Values estimated by a neural network for possibly hypothetical materials (not calculations).

When glassy 84.8SiO2·10.5ZnO·4.7Y2O3 is calculated with ML-r2SCAN with HSE06's shift (remark: a learned potential made the glass; this method failed a lab check), the estimated Tauc gap is 6.2 eV.
When CrCl3(0001)/orthorhombic BaTiO3(100) is calculated with ML-r2SCAN+rVV10 (remark: this method failed a lab check), the work of separation is 0.4 J/m².
We ran ML-r2SCAN+rVV10 on the (11-20) surface of ThTeSe (R3m) and found that its ionization potential is 5.1 eV.
We ran ML-r²SCAN on the (101) surface of Bi2PdO4 (P4/ncc) and found that its ionization potential is 4.0 eV.
We ran ML-r²SCAN on Rb2Hf2Cu4Sb5 (P4_2/mmc) and found that its shear modulus is 22 GPa.
When the interface between Ag(111) and 4H-type SiC(10−10) is calculated with ML-r2SCAN+rVV10 with HSE06 band edges, the electron barrier is 1.8 eV.
We ran ML-r2SCAN+D3 on amorphous Si22Ge10Ga55S13 (remark: a learned potential made the glass) and found that its estimated gap without tail states is 1.6 eV.
When Ca3Po2Ta2O12 (P-1) is calculated with ML-r²SCAN (remark: without LO-TO splitting), the highest zone-center phonon frequency is 841 cm⁻¹.